Surrogate-model predictions

According to ML-predicted r²SCAN+rVV10, orthorhombic Hf$_3$AlN(021)/fcc Cu(110) has a work of separation per unit area of 3.73 J/m².
According to ML-predicted r²SCAN+rVV10, Cmcm Zr3AlN(001) on Fd-3m YNi2(111) has a work of separation per unit area of 2.86 J/m².
At the ML-predicted r²SCAN+rVV10 level, cubic LaRu$_2$(100)/A15 Nb$_3$Au(111) shows a work of separation per unit area of 4.23 J/m².
According to ML-predicted r²SCAN+rVV10, orthorhombic ZrTe$_5$(010)/tetragonal AgAuF$_4$(112) (remark: this method failed a lab check: work of separation) has a work of separation per unit area of 0.54 J/m².
At the ML-predicted r²SCAN+rVV10 level, D8m W$_5$Si$_3$(110)/hexagonal Na$_3$P(0001) (remark: this method failed a lab check: work of separation) shows a work of separation per unit area of 1.22 J/m².
At the ML-predicted r²SCAN+rVV10 level, tetragonal Mo$_2$N(001)/Cu3Au-type HfIr$_3$(100) shows a work of separation per unit area of 4.67 J/m².
According to ML-predicted r²SCAN+rVV10, orthorhombic CoGe$_2$(110)/NaCl-type PaAs(100) has a work of separation per unit area of 2.67 J/m².
At the ML-predicted r²SCAN+rVV10 level, rhombohedral Ni$_3$Se$_2$(10$\bar{1}$1)/cubic LuS(100) shows a work of separation per unit area of 1.59 J/m².
According to ML-predicted r²SCAN+rVV10, face-centered cubic Pb(100)/orthorhombic Bi$_2$SiO$_5$(100) (remark: this method failed a lab check: work of separation) has a work of separation per unit area of 0.59 J/m².
According to ML-predicted r²SCAN+rVV10, face-centered cubic Au(110)/tetragonal Nb$_5$Se$_4$(100) has a work of separation per unit area of 1.39 J/m².
According to ML-predicted r²SCAN+rVV10, MgCu2-type YNi$_2$(110)/γ-Ni(100) has a work of separation per unit area of 4.29 J/m².
According to ML-predicted r²SCAN+rVV10, orthorhombic perovskite SrNbO$_3$(010)/cubic LaRu$_2$(100) has a work of separation per unit area of 3.22 J/m².
At the ML-predicted r²SCAN+rVV10 level, hexagonal TaSi$_2$(0001)/hexagonal Mo$_2$GaC(0001) shows a work of separation per unit area of 5.29 J/m².
According to ML-predicted r²SCAN+rVV10, body-centered cubic W(100)/trigonal IrGe$_4$(10$\bar{1}$1) has a work of separation per unit area of 4.12 J/m².
According to ML-predicted r²SCAN+rVV10, Pm-3m HfRu(110) on Cmcm Zr3AlN(021) has a work of separation per unit area of 3.87 J/m².
According to ML-predicted r²SCAN+rVV10, Pm-3m LaPb3(100) on P63/mmc Sr(10-10) has a work of separation per unit area of 1.43 J/m².